Surrogate-model predictions

Compound	Symmetry	System	Method	Result
Ge	-	Bi_Ge-Te_Ge	ML-HSE06	E_bind for Bi_Ge• + Te_Ge•• + 2 e⁻ ⇌ (Bi_Ge-Te_Ge)• (positive = bound) 0.33 eV
monoclinic ZrO2	P21/c	Te on O's site next to W on Zr's site	surrogate HSE06	E_bind for Te_O•••••• + W_Zr•• ⇌ (Te_O-W_Zr)•••••••• (positive = bound) -1.7 eV